Estimates for ideal, clean interfaces

Pm-3m ScPt3(111) on Fm-3m Ir(111) by ML-estimated r2SCAN+rVV10 -> interfacial work of separation 4.27 J/m2